Surrogate-model predictions

PtCoO2(01-12) on top of Ta4N5(100); surrogate r²SCAN+rVV10; work of interfacial separation: 2.4 J m-2